# ML estimates for materials that may not exist (not first-principles results)

Calculations on In0.8125Al0.1875As/AlAs0.1875Sb0.8125 on Al0.125Ga0.875Sb(110) with ML-HSE06 + SOC (remark: this method failed a lab check) yield a conduction band lineup (AlAs₀.₁₈₇₅Sb₀.₈₁₂₅ measured from In₀.₈₁₂₅Al₀.₁₈₇₅As) of 1.24 eV.
With ML-HSE06 + SOC, we obtain for the interface of Al₀.₈₁₂₅In₀.₁₈₇₅As with Ga₀.₆₈₇₅Al₀.₃₁₂₅P, (001) orientation, at the in-plane lattice constant of GaAs (remark: this method failed a lab check) a conduction band lineup (Al₀.₃₁₂₅Ga₀.₆₈₇₅P measured from In₀.₁₈₇₅Al₀.₈₁₂₅As) of -0.20 eV.
Calculations on the interface of GaAs with Al₀.₄₃₇₅Ga₀.₅₆₂₅As₀.₇₅Sb₀.₂₅, (001) orientation, at the in-plane lattice constant of InP with ML-HSE06 + SOC (remark: this method failed a lab check) yield a conduction band lineup (Al₀.₄₃₇₅Ga₀.₅₆₂₅As₀.₇₅Sb₀.₂₅ measured from GaAs) of 0.48 eV.
Calculations on Si0.625Ge0.375/Zn0.875Cd0.125Se0.9375Te0.0625 on Si(110) with ML-HSE06 + SOC (remark: this method failed a lab check) yield a conduction band lineup (Zn₀.₈₇₅Cd₀.₁₂₅Se₀.₉₃₇₅Te₀.₀₆₂₅ measured from Si₀.₆₂₅Ge₀.₃₇₅) of 0.08 eV.
Calculations on the interface of Cd₀.₃₁₂₅Hg₀.₆₈₇₅S with Ge₀.₉₆₈₇₅Si₀.₀₃₁₂₅, (001) orientation, at the in-plane lattice constant of GaAs with ML-HSE06 + SOC (remark: this method failed a lab check) yield a conduction band lineup (Si₀.₀₃₁₂₅Ge₀.₉₆₈₇₅ measured from Hg₀.₆₈₇₅Cd₀.₃₁₂₅S) of 1.03 eV.
Calculations on the interface of GaAs with GaP₀.₄₃₇₅As₀.₅₆₂₅, (001) orientation, at the in-plane lattice constant of AlAs₀.₄₃₇₅P₀.₅₆₂₅ with ML-HSE06 + SOC (remark: this method failed a lab check) yield a conduction band lineup (GaAs₀.₅₆₂₅P₀.₄₃₇₅ measured from GaAs) of 0.24 eV.
With ML-HSE06 + SOC, we obtain for the interface of GaP₀.₁₈₇₅As₀.₈₁₂₅ with Al₀.₃₇₅In₀.₆₂₅P, (001) orientation, at the in-plane lattice constant of GaSb (remark: this method failed a lab check) a conduction band lineup (In₀.₆₂₅Al₀.₃₇₅P measured from GaAs₀.₈₁₂₅P₀.₁₈₇₅) of 0.62 eV.
With ML-HSE06 + SOC, we obtain for Al0.375Ga0.625Sb/In0.125Ga0.875As0.125Sb0.875 on InAs0.625P0.375(001) (remark: this method failed a lab check) a conduction band lineup (In₀.₁₂₅Ga₀.₈₇₅As₀.₁₂₅Sb₀.₈₇₅ measured from Al₀.₃₇₅Ga₀.₆₂₅Sb) of -0.46 eV.
Calculations on the interface of InP₀.₅₆₂₅As₀.₄₃₇₅ with Cd₀.₂₅Mg₀.₇₅S₀.₆₈₇₅Se₀.₃₁₂₅, (001) orientation, at the in-plane lattice constant of InP with ML-HSE06 + SOC (remark: this method failed a lab check) yield a conduction band lineup (Cd₀.₂₅Mg₀.₇₅S₀.₆₈₇₅Se₀.₃₁₂₅ measured from InAs₀.₄₃₇₅P₀.₅₆₂₅) of 0.74 eV.
With ML-HSE06 + SOC, we obtain for InP/In0.125Al0.375Ga0.5As0.8125P0.1875 on InP(001) (remark: this method failed a lab check) a conduction band lineup (In₀.₁₂₅Al₀.₃₇₅Ga₀.₅As₀.₈₁₂₅P₀.₁₈₇₅ measured from InP) of 0.31 eV.
Calculations on the interface of GaAs with Ga₀.₈₁₂₅Al₀.₁₈₇₅As, (001) orientation, at the in-plane lattice constant of AlAs₀.₀₆₂₅P₀.₉₃₇₅ with ML-HSE06 + SOC (remark: this method failed a lab check) yield a conduction band lineup (Al₀.₁₈₇₅Ga₀.₈₁₂₅As measured from GaAs) of 0.04 eV.
With ML-HSE06 + SOC, we obtain for the interface of Ga₀.₂₅In₀.₇₅P with Ga₀.₀₆₂₅In₀.₉₃₇₅P, (001) orientation, at the in-plane lattice constant of GaAs (remark: this method failed a lab check) a conduction band lineup (In₀.₉₃₇₅Ga₀.₀₆₂₅P measured from In₀.₇₅Ga₀.₂₅P) of -0.10 eV.
Calculations on the interface of In₀.₁₈₇₅Al₀.₈₁₂₅As₀.₁₈₇₅Sb₀.₈₁₂₅ with GaSb₀.₉₃₇₅P₀.₀₆₂₅, (001) orientation, at the in-plane lattice constant of GaSb with ML-HSE06 + SOC (remark: this method failed a lab check) yield a conduction band lineup (GaP₀.₀₆₂₅Sb₀.₉₃₇₅ measured from In₀.₁₈₇₅Al₀.₈₁₂₅As₀.₁₈₇₅Sb₀.₈₁₂₅) of -0.51 eV.
With ML-HSE06 + SOC, we obtain for InP/In0.0625Al0.25Ga0.6875As on AlAs(001) (remark: this method failed a lab check) a conduction band lineup (In₀.₀₆₂₅Al₀.₂₅Ga₀.₆₈₇₅As measured from InP) of 0.28 eV.
Calculations on the interface of In₀.₄₃₇₅Ga₀.₅₆₂₅As₀.₀₆₂₅P₀.₉₃₇₅ with Ga₀.₁₈₇₅In₀.₈₁₂₅As, (001) orientation, at the in-plane lattice constant of InP with ML-HSE06 + SOC (remark: this method failed a lab check) yield a conduction band lineup (In₀.₈₁₂₅Ga₀.₁₈₇₅As measured from In₀.₄₃₇₅Ga₀.₅₆₂₅As₀.₀₆₂₅P₀.₉₃₇₅) of -0.61 eV.
With ML-HSE06 + SOC, we obtain for the interface of In₀.₁₈₇₅Al₀.₁₈₇₅Ga₀.₆₂₅N with Ga₀.₈₇₅In₀.₁₂₅N, (0001) orientation, at the in-plane lattice constant of GaN (remark: this method failed a lab check) a conduction band lineup (In₀.₁₂₅Ga₀.₈₇₅N measured from In₀.₁₈₇₅Al₀.₁₈₇₅Ga₀.₆₂₅N) of -0.06 eV.
With ML-HSE06 + SOC, we obtain for the interface of In₀.₃₇₅Ga₀.₆₂₅As₀.₁₂₅Sb₀.₈₇₅ with In₀.₄₃₇₅Al₀.₄₃₇₅Ga₀.₁₂₅As, (001) orientation, at the in-plane lattice constant of GaAs (remark: this method failed a lab check) a conduction band lineup (In₀.₄₃₇₅Al₀.₄₃₇₅Ga₀.₁₂₅As measured from In₀.₃₇₅Ga₀.₆₂₅As₀.₁₂₅Sb₀.₈₇₅) of 0.13 eV.
Calculations on Al0.6875Ga0.3125As0.375P0.625/Al0.6875Ga0.3125As0.25P0.75 on In0.6875Al0.3125P(001) with ML-HSE06 + SOC (remark: this method failed a lab check) yield a conduction band lineup (Al₀.₆₈₇₅Ga₀.₃₁₂₅As₀.₂₅P₀.₇₅ measured from Al₀.₆₈₇₅Ga₀.₃₁₂₅As₀.₃₇₅P₀.₆₂₅) of -0.04 eV.
With ML-HSE06 + SOC, we obtain for In0.125Al0.875As0.375P0.625/Al0.6875Ga0.3125As0.3125P0.6875 on GaSb(001) (remark: this method failed a lab check) a conduction band lineup (Al₀.₆₈₇₅Ga₀.₃₁₂₅As₀.₃₁₂₅P₀.₆₈₇₅ measured from In₀.₁₂₅Al₀.₈₇₅As₀.₃₇₅P₀.₆₂₅) of -0.06 eV.
With ML-HSE06 + SOC, we obtain for the interface of In₀.₇₅Ga₀.₂₅As₀.₅Sb₀.₅ with Al₀.₄₃₇₅Ga₀.₅₆₂₅As₀.₀₆₂₅Sb₀.₉₃₇₅, (001) orientation, at the in-plane lattice constant of GaSb (remark: this method failed a lab check) a conduction band lineup (Al₀.₄₃₇₅Ga₀.₅₆₂₅As₀.₀₆₂₅Sb₀.₉₃₇₅ measured from In₀.₇₅Ga₀.₂₅As₀.₅Sb₀.₅) of 0.93 eV.
Calculations on AlAs0.8125Sb0.1875/Hg0.0625Zn0.9375Se0.9375Te0.0625 on Ge(110) with ML-HSE06 + SOC (remark: this method failed a lab check) yield a conduction band lineup (Hg₀.₀₆₂₅Zn₀.₉₃₇₅Se₀.₉₃₇₅Te₀.₀₆₂₅ measured from AlAs₀.₈₁₂₅Sb₀.₁₈₇₅) of -0.15 eV.
With ML-HSE06 + SOC, we obtain for the interface of Al₀.₆₈₇₅In₀.₃₁₂₅N with In₀.₂₅Al₀.₁₂₅Ga₀.₆₂₅N, (0001) orientation, at the in-plane lattice constant of AlN (remark: this method failed a lab check) a conduction band lineup (In₀.₂₅Al₀.₁₂₅Ga₀.₆₂₅N measured from In₀.₃₁₂₅Al₀.₆₈₇₅N) of -0.26 eV.
With ML-HSE06 + SOC, we obtain for In0.4375Ga0.5625As0.0625P0.9375/ZnSe on GaAs(001) (remark: this method failed a lab check) a conduction band lineup (ZnSe measured from In₀.₄₃₇₅Ga₀.₅₆₂₅As₀.₀₆₂₅P₀.₉₃₇₅) of -0.02 eV.
With ML-HSE06 + SOC, we obtain for Si0.875Sn0.125/Si0.78125Ge0.21875 on Ge(001) (remark: this method failed a lab check) a conduction band lineup (Si₀.₇₈₁₂₅Ge₀.₂₁₈₇₅ measured from Si₀.₈₇₅Sn₀.₁₂₅) of -0.11 eV.